crystal, symmetry, case, theory, remark, result
CdBe3S4, "P-43m, cubic", temperature: 300, ML-r2SCAN+rVV10, -, mean lattice thermal conductivity with one isotope of each element at 300 K by the Boltzmann equation in r2SCAN 17.7 W/(m K)
Ag3Rb2InO4, P21/c, -, ML-HSE06 hybrid DFT, -, predicted band gap 2.42 eV
Zn2GeO3, P212121, -, ML-HSE06 hybrid DFT, -, predicted band gap 3.25 eV
ThMg2Ti11ZnN10, "Immm, orthorhombic", -, ML-r2SCAN meta-GGA, -, energy of formation -1.55 eV per atom
(0001)-oriented SrAl2As2O7 surface, "R32, rhombohedral", -, ML-r2SCAN meta-GGA, -, ionization potential 4.87 eV
Sc6NiRh5, "Cmmm, orthorhombic", -, ML-r2SCAN meta-GGA, -, predicted band gap 0.00 eV
Ba0.5Ca0.5HfO3/BaTiO3 on Sr0.5Pb0.5Sn0.75Ti0.25O3(001), -, -, an ML model of a dielectric-dependent hybrid+SOC, this method failed a lab check, hole barrier from the first layer into the second -0.80 eV
TlBiW2O8, "I-4, tetragonal", "Si atom occupying a Bi lattice site, at the allowed chemical potentials that minimize its formation energy", ML-r2SCAN with HSE06 band edges, further charges may be stable, formation energy with Fermi level in mid gap 2.55 eV
"InxAl1−xAs (x = 0.0625)/InxGa1−xAs (x = 0.5625), strained to InP (001)", -, -, ML-HSE06+SOC, this method failed a lab check, hole barrier from the first layer into the second -0.38 eV
Ba8Bi2Te5As4, "I-4m2, tetragonal", -, ML-r2SCAN+rVV10, -, hole mass 0.81 m_e
Al3V3Cr9Te16S8, "Pm, monoclinic", -, ML-r2SCAN meta-GGA, -, electronic permittivity by r2SCAN 11.8
Pb5Ti6GeO18, "P4mm, tetragonal", -, ML-r2SCAN+rVV10, -, shear modulus 48.8 GPa
HfTiSe4, P2/m, (001) surface, an ML model of the study of adsorption in HSE06 (starting from r2SCAN's structures), -, adsorption energy of OH by HSE06 1.24 eV
Cu2ZnSiTeSe3, "Cm, monoclinic", Cr atom occupying a Cu lattice site, "an ML model of the study of a defect (r2SCAN, against HSE06's band edges)", further charges may be stable, "defect's formation energy in mid-gap, under the growth that favours it 1.55 eV"
SrCaNI, "R3m, rhombohedral", -, ML-HSE06 hybrid DFT, -, predicted band gap 3.18 eV
Sr2CaZr3B3N9, "R-3m, rhombohedral", "neutral missing N atom, under nitrogen-rich conditions", ML-r2SCAN meta-GGA, -, defect formation energy 3.32 eV
Y4C7, "P21/c, monoclinic", Al atom occupying a C lattice site, ML-DD-RSH-CAM, further charges may be stable, transition level above valence band (+1/0) 0.35 eV
BaYSn, "P4/nmm, tetragonal", -, ML-r2SCAN meta-GGA, -, predicted band gap 0.00 eV
CdTb3AsS4, "P1, triclinic", -, "ML-HSE06 with spin-orbit coupling where it matters, over all directions", -, mean electron mass 0.43 electron masses
Mg3In2Si3O12, "Pnma, orthorhombic", -, ML-DD-r2SCANH with spin-orbit coupling, -, predicted band gap 7.25 eV
(001)-oriented Au2CSe surface, "P-1, triclinic", -, ML-r2SCAN meta-GGA, -, adsorption energy of Cl by r2SCAN 0.16 eV
CuTe (001)/RbCl (100) junction, -, -, ML-r2SCAN+rVV10, this method failed a lab check, work of separation 0.20 J/m²
Ba2SbSe3, "Immm, orthorhombic", -, ML-r2SCAN+rVV10, -, plasma frequency 3.00 eV
monolayer GaTe/NiAl (110) interface, -, -, ML-r2SCAN+rVV10 with HSE06 band edges, this method failed a lab check, electron barrier 0.57 eV
SrHf0.75Ge0.25O3/La0.5Y0.5ScO3 on AgNbO3(001), -, -, an ML model of a dielectric-dependent hybrid+SOC, this method failed a lab check, hole barrier from the first layer into the second -0.54 eV
monolayer Bi2Se3/MoSi2 (110) interface, -, -, ML-r2SCAN+rVV10 with HSE06 band edges, this method failed a lab check, electron barrier -0.78 eV
beta-NaSn, -, -, ML-r2SCAN meta-GGA, -, mean lattice thermal conductivity with one isotope of each element at 300 K by the Boltzmann equation in r2SCAN 0.47 W/(m K)
Ba8Al10O5(BO3)12, "P-1, triclinic", K atom occupying a Ba lattice site, ML-DD-RSH-CAM, further charges may be stable, transition level above valence band (0/-1) 2.78 eV
Sc7Ta6Tl3C6, "Pmc21, orthorhombic", -, ML-r2SCAN meta-GGA, -, resistivity at 300 K 51 μΩ cm
Na3Cu8AgP8, R3m, -, ML-r2SCAN+rVV10, without LO-TO splitting, top optical phonon 425 cm⁻¹
Fm-3m K2Se(110) on R-3m SmSI(0001), -, -, ML-r2SCAN+rVV10 with HSE06 band edges, 4f levels left out, valence offset (film less substrate) 1.82 eV
C18H24Cl2Br4O2, P-1, -, ML-r2SCAN+rVV10, -, hole mass 7.5 m_e